Surrogate-model predictions

TaGe2 (0001) [P6222] on top of CuBS2 (103) [I-42d] by ML-predicted r²SCAN+rVV10 (remark: this method failed a lab check: work of separation) -> work of separation 1.4 J/m²
Ca2PI (10-14) [R-3m] on top of OsAs2 (101) [Pnnm] by ML-predicted r²SCAN+rVV10 -> work of separation 1.1 J/m²
GaPO4 (01−12) (berlinite type)–Zn (0001) interface by ML-predicted r²SCAN+rVV10 (remark: this method failed a lab check: a work of adhesion's change between two substrates) -> work of separation 0.5 J/m²
PdSi (101) [Pnma] on top of ZrSi2 (010) [Cmcm] by ML-predicted r²SCAN+rVV10 -> work of separation 2.9 J/m²
HoRh (100) [Pm-3m] on top of ZnF2 (100) [P42/mnm] by ML-predicted r²SCAN+rVV10 (remark: this method failed a lab check: work of separation) -> work of separation 2.3 J/m²
YPo (100) [Fm-3m] on top of Sr4As2O (001) [I4/mmm] by ML-predicted r²SCAN+rVV10 (remark: this method failed a lab check: work of separation) -> work of separation 0.3 J/m²
I4/mmm Gd2BiO2(103) on Fddd TiSi2(111) by ML-predicted r²SCAN+rVV10 -> work of separation 1.2 J/m²
LiGa (111) [Fd-3m] on top of Sr3GaN3 (0001) [P63/m] by ML-predicted r²SCAN+rVV10 (remark: this method failed a lab check: work of separation) -> work of separation 1.5 J/m²
Pd2Si (10-10) [P-62m] on top of Ra (110) [Im-3m] by ML-predicted r²SCAN+rVV10 -> work of separation 2 J/m²
Nb3Ge (100) [Pm-3n] on top of FePt (100) [P4/mmm] by ML-predicted r²SCAN+rVV10 -> work of separation 4.5 J/m²
Tl2PtCl6 (111) [Fm-3m] on top of RbErO2 (0001) [R-3m] by ML-predicted r²SCAN+rVV10 -> work of separation 0.5 J/m²
NaF (001) (rock salt type)–Sn (100) interface by ML-predicted r²SCAN+rVV10 (remark: this method failed a lab check: a work of adhesion's change between two substrates) -> work of separation 0.3 J/m²
LiAlGe (110) [F-43m] on top of Ca3SnO (110) [Pm-3m] by ML-predicted r²SCAN+rVV10 -> work of separation 1 J/m²
Mo-terminated Mo2B (001) (CuAl2 type)–CuPd (110) interface by ML-predicted r²SCAN+rVV10 (remark: this method has passed no lab check, and failed one on pairs that react) -> work of separation 4.4 J/m²
ScN (001) (rock salt type)–Ta (110) interface by ML-predicted r²SCAN+rVV10 (remark: this method failed its lab check) -> work of separation 2.3 J/m²
Pnnm FeAs2(001) on Fd-3m Ge(110) by ML-predicted r²SCAN+rVV10 -> work of separation 1.9 J/m²
CoAl (100) [Pm-3m] on top of FeAl6 (001) [Cmcm] by ML-predicted r²SCAN+rVV10 -> work of separation 5.8 J/m²
Hf3Al3C5 (0001) [P63/mmc] on top of In (101) [I4/mmm] by ML-predicted r²SCAN+rVV10 -> work of separation 2 J/m²
LaZn5 (10-10) [P6/mmm] on top of TiC (100) [Fm-3m] by ML-predicted r²SCAN+rVV10 -> work of separation 2.3 J/m²
WN (0001) [P-6m2] on top of YTaO4 (001) [P2/c] by ML-predicted r²SCAN+rVV10 (remark: this method failed a lab check: work of separation) -> work of separation 2.4 J/m²
Zr2Si (211) [I4/mcm] on top of ZrTe (10-10) [P-6m2] by ML-predicted r²SCAN+rVV10 -> work of separation 1.5 J/m²
Ru7B3 (0001) [P63mc] on top of TiRu (100) [Pm-3m] by ML-predicted r²SCAN+rVV10 -> work of separation 5.6 J/m²
ScSe (100) [Fm-3m] on top of HfMo2 (111) [Fd-3m] by ML-predicted r²SCAN+rVV10 -> work of separation 2.3 J/m²
SrNb4O6 (001) [P4/mmm] on top of Na (110) [Im-3m] by ML-predicted r²SCAN+rVV10 -> work of separation 1 J/m²
In (110) [I4/mmm] on top of BiPO4 (10-10) [P3121] by ML-predicted r²SCAN+rVV10 (remark: this method failed a lab check: work of separation) -> work of separation 0.6 J/m²
R-3m Sb2Te2Se(0001) on P-3m1 La2O2S(0001) by ML-predicted r²SCAN+rVV10 -> work of separation 0.4 J/m²
Zr (0001) [P63/mmc] on top of RbNdS2 (0001) [R-3m] by ML-predicted r²SCAN+rVV10 (remark: this method failed a lab check: work of separation) -> work of separation 0.3 J/m²
Pbcn AlTaO4(010) on Pm-3m RbAu(110) by ML-predicted r²SCAN+rVV10 -> work of separation 0.7 J/m²
PtTe (0001) [R-3m] on top of CaSnF6 (01-12) [R-3] by ML-predicted r²SCAN+rVV10 (remark: this method failed a lab check: work of separation) -> work of separation 0.2 J/m²
Sr3GeO (010) [Pnma] on top of BeS (100) [F-43m] by ML-predicted r²SCAN+rVV10 -> work of separation 2.3 J/m²
TaNi3 (010) [Pmmn] on top of La2O2Te (103) [I4/mmm] by ML-predicted r²SCAN+rVV10 (remark: this method failed a lab check: work of separation) -> work of separation 2.1 J/m²
Li3PO4 (010) (lithiophosphate type)–Ti (0001) interface by ML-predicted r²SCAN+rVV10 (remark: this method failed a lab check: a work of adhesion's change between two substrates) -> work of separation 1 J/m²